A fitted model's guesses (not first-principles results).

SrCuC (C2/c), (10-1) surface; ML-RPBE; adsorption energy of O by RPBE -1.01 eV
Mn2ScSbO6 (P1, no. 1); ML-r2SCAN+U; predicted band gap 2.16 eV
bcc Ta(110)/rhombohedral B6As(01-12); ML-r2SCAN+rVV10 (remark: this method failed a lab check); work of separation 4.34 J/m²
K2CdSiTe4(110) (I-42m, no. 121); ML-DFT-r2SCAN; ionization potential 3.42 eV
fcc Pt(111)/α-CdP2(110), coincidence cell 2; ML-r2SCAN+rVV10 (remark: this method failed a lab check); work of separation 2.36 J/m²
Ag2CaIn2S5 (Cm, no. 8), V_S, in the growth limit that most favours this defect; ML-r2SCAN with HSE06 band edges (remark: further charges may be stable); formation energy with Fermi level in mid gap 1.09 eV
amorphous Sc0.9Sb0.1O1.37N0.15/Si insulator-semiconductor interface; ML-r2SCAN with hybrid band edges (remark: a learned potential made the glass; this method failed a lab check); electron barrier 1.33 eV
Ac11Y5O24 (C2, no. 5); ML-DFT-r2SCAN; electronic permittivity 3.86
crystalline Ru3TaC4 deposited on amorphous ZrO2, with 7 O/nm² at the interface; ML-DFT-r2SCAN (remark: a learned potential made the glass; this method failed a lab check); effective work function 4.36 eV
Sm9Mg2Zr4Sc9(331) (Fdd2, no. 43); ML-DFT-r2SCAN; work function 3.22 eV
ordered Cd0.5Zn0.5S (Pna2_1, no. 33), Al_Zn; ML-r2SCAN with HSE06 band edges (remark: further charges may be stable); transition level above valence band (+1/0) 2.67 eV
Ba2MnTaS6 (Fm-3m), (100) surface; an ML model of the study of adsorption in HSE06 (starting from r2SCAN+rVV10's structures); adsorption energy of H by HSE06 -0.10 eV
amorphous Pr0.8Nb0.2O1.7/1L-WS2 insulator-semiconductor interface; ML-r2SCAN with hybrid band edges (remark: a learned potential made the glass; this method failed a lab check; 4f levels left out); electron barrier 2.96 eV
GaAu3O6(001) (P-1, no. 2); ML-DFT-r2SCAN; ionization potential 6.97 eV
tetragonal Dy2O2Te(101)/rhombohedral ZnTiO3(0001); ML-r2SCAN+rVV10 (remark: this method failed a lab check); work of separation 1.55 J/m²
melt-quenched amorphous As0.28Sb0.09Te0.04S0.59; an ML model of a learned potential; density 3.35 g/cm³